According to ML-r2SCAN+rVV10, glassy Si₀.₄₁Al₀.₃₈Li₀.₂₁OxNy (N/(N+O) = 0.1) (remark: a learned potential made the glass) has a mean cationic coordination number ⟨CN⟩ of 4.08.
According to ML-r2SCAN+rVV10, glassy Sc₀.₃₇Sr₀.₂₈Hf₀.₂₁Al₀.₁₄OxNy (N/(N+O) = 0.64) (remark: a learned potential made the glass) has a mean cationic coordination number ⟨CN⟩ of 5.16.
At the ML-r2SCAN+rVV10 level, glassy Ga₂O₃-SiO₂-MgO (39.9 mol% Ga₂O₃ and 12.6 mol% MgO, balance SiO₂) (remark: a learned potential made the glass) shows a mean cationic coordination number ⟨CN⟩ of 4.34.
According to ML-r2SCAN+rVV10, amorphous Zr42Sc31Ta27 oxide (remark: a learned potential made the glass) has a mean cationic coordination number ⟨CN⟩ of 6.24.
At the ML-r2SCAN+rVV10 level, amorphous W86B11Al3 oxynitride with 65% N (remark: a learned potential made the glass) shows a mean cationic coordination number ⟨CN⟩ of 4.90.
At the ML-r2SCAN+rVV10 level, glassy In₂O₃-GeO₂-MgO-ZnO (22.1 mol% GeO₂, 20.6 mol% MgO and 10.3 mol% ZnO, balance In₂O₃) (remark: a learned potential made the glass) shows a mean cationic coordination number ⟨CN⟩ of 5.28.
According to ML-r2SCAN+rVV10, glassy La₂O₃-SiO₂-SrO-ZrO₂ (35.9 mol% SiO₂, 15.2 mol% SrO and 11 mol% ZrO₂, balance La₂O₃) (remark: a learned potential made the glass) has a mean cationic coordination number ⟨CN⟩ of 6.12.
According to ML-r2SCAN+rVV10, glassy WO₃-Ta₂O₅-B₂O₃ (19.7 mol% Ta₂O₅ and 11.8 mol% B₂O₃, balance WO₃) (remark: a learned potential made the glass) has a mean cationic coordination number ⟨CN⟩ of 4.95.